Output of a DFT surrogate for possibly hypothetical materials (not calculations)

scheelite-type EuLiF₄; ML-r2SCAN meta-GGA; m_h* 26.2 m₀
Cs₂GeBr₅F (I4mm, no. 107); ML-r²SCAN+rVV10; CBM effective mass 0.46 m₀
ScAgTe₂ (I-42d, no. 122), Sc-site Cr; ML-r²SCAN+rVV10 with HSE06 band edges (remark: further charges may be stable); acceptor ionization energy (0/-1) 1.04 eV
C₁₃H₁₅NO₅ (P-1, no. 2); ML-r2SCAN meta-GGA; static dielectric constant 4.11
(110) HgCa₃O surface (Pm-3m, no. 221); ML-r²SCAN+rVV10; γ_surf 0.87 J m⁻²
MnZnLa₂O₆ (C2/m, no. 12); ML-HSE06 hybrid DFT; estimated E_g 3.46 eV
BeHgPO₄ (Pna2₁, no. 33); ML-r2SCAN meta-GGA; estimated E_g 2.13 eV
amorphous SiO2/HfO2 with an oxide layer of 75% La and 25% Sr; ML-r2SCAN meta-GGA (remark: a learned potential made the glass; this method failed a lab check; the HfO2 is largely crystalline); ΔV_th -0.815 V
Sr₃SiO₅ (tristrontium silicate) (P4/ncc, no. 130), at 300 K; ML-r2SCAN meta-GGA; lattice thermal conductivity κ_pure of isotopically pure material 1.81 W/(m K)
(010) Hf₂CdMg₈ surface (C2/m, no. 12); ML-r2SCAN meta-GGA; vacuum work function 3.75 eV
trigonal Sb₂Te(0001)/cubic CdF₂(111); ML-r²SCAN+rVV10 with HSE06 band edges (remark: this method failed a lab check); Schottky barrier height for electrons 0.62 eV
CuCo2O4 (P21/c), neutral O vacancy, O-rich; ML-r2SCAN meta-GGA; formation energy 2.85 eV
Zr–Ta–Ni amorphous alloy (51 at.% Zr, 38 at.% Ta and 11 at.% Ni); ML-r2SCAN meta-GGA (remark: a learned potential made the glass); ΔE_f 0.08 eV per atom
HfThFe₂Si₃Sn₃ (Immm, no. 71); ML-r2SCAN meta-GGA; plasma frequency 2.60 eV
ordered In₀.₆Al₀.₄As (C2, no. 5); ML-HSEsol; static dielectric constant 12.1
cubic RbCl(100) on cubic Xe(110), fit 2; ML-r²SCAN+rVV10 with HSE06 band edges; band offset VBM(RbCl) − VBM(Xe) 0.99 eV